## Co in Rh at 550 K
ML-r2SCAN results
free energy of segregation to grain boundaries: -0.2 eV

## Al in W at 800 K
ML-r2SCAN results
free energy of segregation to grain boundaries: -0.5 eV

## Sb impurity in Ag at T = 450 K
ML-r2SCAN results
free energy of segregation to grain boundaries: -0.2 eV

## Au impurity in Cu at T = 800 K
ML-r2SCAN results
free energy of segregation to grain boundaries: -0.3 eV

## Au impurity in Ta at T = 600 K
ML-r2SCAN results
free energy of segregation to grain boundaries: -0.5 eV

## Y impurity in Ni at T = 700 K
ML-r2SCAN results
free energy of segregation to grain boundaries: -1.7 eV

## Se impurity in Mo at T = 400 K
ML-r2SCAN results
free energy of segregation to grain boundaries: -1.5 eV

## Be impurity in Mo at T = 450 K
ML-r2SCAN results
free energy of segregation to grain boundaries: -1.4 eV

## As impurity in Ir at T = 550 K
ML-r2SCAN results
free energy of segregation to grain boundaries: -1.1 eV

## S impurity in Pd at T = 550 K
ML-r2SCAN results
free energy of segregation to grain boundaries: -1.1 eV

## Cr impurity in Pd at T = 400 K
ML-r2SCAN results
free energy of segregation to grain boundaries: -0.1 eV

## Ga impurity in Cu at T = 650 K
ML-r2SCAN results
free energy of segregation to grain boundaries: -0.2 eV

## S in hcp Co at 600 K
ML-r2SCAN results
free energy of segregation to grain boundaries: -1.0 eV

## Cd in Ni at 900 K
ML-r2SCAN results
free energy of segregation to grain boundaries: -0.7 eV

## Se impurity in Ag at T = 550 K
ML-r2SCAN results
free energy of segregation to grain boundaries: -0.3 eV

## O impurity in Cu at T = 500 K
ML-r2SCAN results
free energy of segregation to grain boundaries: -0.9 eV

## Sb in Ni at 550 K
ML-r2SCAN results
free energy of segregation to grain boundaries: -0.7 eV

## Re impurity in Al at T = 850 K
ML-r2SCAN results
free energy of segregation to grain boundaries: -0.3 eV

## Mo impurity in Pd at T = 450 K
ML-r2SCAN results
free energy of segregation to grain boundaries: -0.2 eV

## Rh impurity in Mo at T = 750 K
ML-r2SCAN results
free energy of segregation to grain boundaries: -1.2 eV

## P impurity in Pd at T = 600 K
ML-r2SCAN results
free energy of segregation to grain boundaries: -1.3 eV

## Na in Mo at 550 K
ML-r2SCAN results
free energy of segregation to grain boundaries: -1.2 eV

## Sb impurity in Ni at T = 700 K
ML-r2SCAN results
free energy of segregation to grain boundaries: -0.7 eV

## Cl impurity in Al at T = 600 K
ML-r2SCAN results
free energy of segregation to grain boundaries: -1.4 eV